- NaAuHfO$_{3}$ in P2$_{1}$/c: ML-DFT-HSE06 estimated energy band gap 3.18 eV
- Cu6Hg3Se4S12 in R3: ML-DFT-HSE06 estimated energy band gap 1.30 eV
- C12H12Cl3N2Sb in P-1: ML-DFT-HSE06 estimated energy band gap 3.25 eV
- AgCdAlTe3 in Cm: ML-GW (G₀W₀@r2SCAN) estimated energy band gap 1.53 eV
- Ag$_{5}$Al$_{25}$Se$_{2}$S$_{38}$ in C2: ML-DFT-HSE06 estimated energy band gap 3.07 eV
- Cd3InAsSe2S in Pmm2: ML-GW (G₀W₀@r2SCAN) estimated energy band gap 1.19 eV
- Si$_{2}$P$_{3}$H in Cc: ML-DFT-HSE06 estimated energy band gap 1.85 eV
- Mn$_{3}$WN$_{4}$ in Pm: an ML model of an optimally tuned hybrid with spin-orbit coupling estimated energy band gap 1.43 eV
- K3Nd(PO4)2 in P-3m1: ML-DFT-HSE06 (remark: 4f levels left out) estimated energy band gap 6.60 eV
- K4Zr2Pb3Se6S3 in C2/m: ML-DFT-HSE06 estimated energy band gap 1.62 eV
- AcBaRuO$_{6}$ in P312: ML-DFT-HSE06 estimated energy band gap 1.31 eV
- KRbSr$_{3}$H$_{8}$ in Cmmm: ML-DFT-HSE06 estimated energy band gap 3.67 eV